Machine-learning estimates, not calculations

estimated HSE06 run on monoclinic ZrO₂ (space group P2₁/c), S–Sn defect pair (S_O–Sn_Zr) finished: binding energy (positive if they attract) (between neutral defects) = 0.64 eV
ML-HSE06 run on wurtzite GaN, In–Se defect pair (In_Ga–Se_N) finished: binding energy (positive if they attract) (In_Ga(0) + Se_N(+1) → In_Ga–Se_N(+1)) = -0.19 eV
ML-predicted HSE06 run on anatase TiO₂ (space group I4₁/amd), vacancy–Cl defect pair (v_Ti–Clᵢ) finished: binding energy (positive if they attract) (Fermi level at mid-gap) = 1.47 eV
ML-predicted HSE06 run on hexagonal La2O3 (space group P-3m1), Mn on La's site next to interstitial Cu finished: binding energy (positive if they attract) (Mn_La(-2) + Cu_i(-1) → Mn_La–Cu_i(-3)) = 0.78 eV
estimated HSE06 run on rutile SnO2 (space group P42/mnm), F on O's site next to Sc on Sn's site finished: binding energy (positive if they attract) (F_O(+1) + Sc_Sn(-1) → F_O–Sc_Sn(0)) = 0.84 eV
ML-estimated HSE06 run on alpha-quartz SiO₂ (space group P3₂21), Fe–Y defect pair (Fe_Si–Y_Si) finished: binding energy (positive if they attract) (Fe_Si(0) + Y_Si(-1) → Fe_Si–Y_Si(-1)) = 0.63 eV
surrogate HSE06 run on 4H-SiC (space group P63mc), As on C's site next to Ge on C's site finished: binding energy (positive if they attract) (As_C(+1) + Ge_C(+1) → As_C–Ge_C(+2)) = -0.32 eV
ML-predicted HSE06 run on rutile GeO2 (space group P42/mnm), C on O's site next to I on O's site finished: binding energy (positive if they attract) (C_O(-2) + I_O(+1) → C_O–I_O(-1)) = 1.67 eV
ML-estimated HSE06 run on bixbyite In2O3 (space group Ia-3), S on O's site next to Sn on In's site finished: binding energy (positive if they attract) (Fermi level at mid-gap) = -0.5 eV
ML-estimated HSE06 run on zinc-blende ZnS (space group F-43m), Nb on Zn's site next to interstitial H finished: binding energy (positive if they attract) (Nb_Zn(+1) + H_i(+1) → Nb_Zn–H_i(+2)) = -0.29 eV
estimated HSE06 run on rhombohedral LaAlO₃ (space group R3̄c), Hf–Li defect pair (Hf_Al–Liᵢ) finished: binding energy (positive if they attract) (Fermi level at the conduction band's bottom) = -0.05 eV
surrogate HSE06 run on wurtzite AlN, Hf–W defect pair (Hf_Al–W_Al) finished: binding energy (positive if they attract) (Hf_Al(+1) + W_Al(0) → Hf_Al–W_Al(+1)) = 0.45 eV
surrogate HSE06 run on InGaZnO₄ (space group P2/m), B–P defect pair (B_In–P_In), ordered arrangement of the alloy atoms finished: binding energy (positive if they attract) (B_In(0) + P_In(+2) → B_In–P_In(+2)) = 0.64 eV
ML-estimated HSE06 run on cubic Y₂O₃ (space group Ia3̄), Ag–N defect pair (Ag_Y–N_O) finished: binding energy (positive if they attract) (between neutral defects) = 2.96 eV
ML-predicted HSE06 run on beta-Si₃N₄, B–C defect pair (B_Si–C_Si) finished: binding energy (positive if they attract) (B_Si(0) + C_Si(+1) → B_Si–C_Si(+1)) = 0.91 eV
ML-estimated HSE06 run on zinc blende GaAs, As–vacancy defect pair (As_Ga–v_As) finished: binding energy (positive if they attract) (As_Ga(0) + v_As(+1) → As_Ga–v_As(+1)) = 1.67 eV
ML-estimated HSE06 run on BN (space group F4̄3m), Be–Ta defect pair (Be_B–Ta_B) finished: binding energy (positive if they attract) (Be_B(-1) + Ta_B(+2) → Be_B–Ta_B(+1)) = 1.53 eV
estimated HSE06 run on 2H-MoS₂, K–Mn defect pair (Kᵢ–Mnᵢ) finished: binding energy (positive if they attract) (K_i(+1) + Mn_i(0) + e⁻ → K_i–Mn_i(0)) = 0.14 eV
ML-estimated HSE06 run on monoclinic HfO2 (space group P21/c), Lu on Hf's site next to a vacancy of Hf finished: binding energy (positive if they attract) (Lu_Hf(-1) + v_Hf(+1) → Lu_Hf–v_Hf(0)) = 0.6 eV
ML-HSE06 run on tetragonal SnO, B–Be defect pair (B_Sn–Be_Sn) finished: binding energy (positive if they attract) (B_Sn(0) + Be_Sn(0) → B_Sn–Be_Sn(0)) = 0.39 eV
ML-HSE06 run on Si-I, Al–Sr defect pair (Al_Si–Sr_Si) finished: binding energy (positive if they attract) (between neutral defects) = 1.59 eV
ML-HSE06 run on HfZrO4 (space group Pc), Fe on Hf's site next to interstitial F, an ordered alloy finished: binding energy (positive if they attract) (Fe_Hf(-3) + F_i(-1) → Fe_Hf–F_i(-4)) = 0.01 eV
ML-predicted HSE06 run on fluorite CaF₂, Ge–H defect pair (Ge_Ca–Hᵢ) finished: binding energy (positive if they attract) (Ge_Ca(0) + H_i(+1) → Ge_Ca–H_i(+1)) = 1.64 eV
estimated HSE06 run on tetragonal SrTiO3 (space group I4/mcm), As on Ti's site next to B on Ti's site finished: binding energy (positive if they attract) (As_Ti(+1) + B_Ti(0) → As_Ti–B_Ti(+1)) = 0.12 eV
ML-HSE06 run on MgO (space group Fm3̄m), Al–La defect pair (Al_Mg–La_Mg) finished: binding energy (positive if they attract) (Al_Mg(+1) + La_Mg(+1) + e⁻ → Al_Mg–La_Mg(+1)) = -0.07 eV
ML-HSE06 run on cuprite Cu₂O, La substituting for Cu complexed with a vanadium interstitial finished: binding energy (positive if they attract) (Fermi level at the valence band's top) = -1.52 eV
ML-estimated HSE06 run on zinc blende AlAs (space group F4̄3m), Be–N defect pair (Be_Al–N_As) finished: binding energy (positive if they attract) (Fermi level at mid-gap) = 0.05 eV
ML-estimated HSE06 run on wurtzite ZnO, Ta–Be defect pair (Ta_Zn–Beᵢ) finished: binding energy (positive if they attract) (Fermi level at the conduction band's bottom) = -0.32 eV
surrogate HSE06 run on monoclinic Ga₂O₃, Y–Zn defect pair (Y_Ga–Zn_Ga) finished: binding energy (positive if they attract) (Fermi level at the host's own trapped hole's level) = 0.1 eV
estimated HSE06 run on alpha-Al2O3 (space group R-3c), Sn on Al's site next to Zr on Al's site finished: binding energy (positive if they attract) (Sn_Al(-1) + Zr_Al(-1) → Sn_Al–Zr_Al(-2)) = 1.04 eV
ML-predicted HSE06 run on Si2N2O (space group Cmc21), Ge on Si's site next to Se on O's site finished: binding energy (positive if they attract) (Ge_Si(0) + Se_O(0) → Ge_Si–Se_O(0)) = 0.46 eV
surrogate HSE06 run on cubic Sc2O3 (space group Ia-3), Fe on Sc's site next to P on Sc's site finished: binding energy (positive if they attract) (Fe_Sc(-1) + P_Sc(0) → Fe_Sc–P_Sc(-1)) = 0.68 eV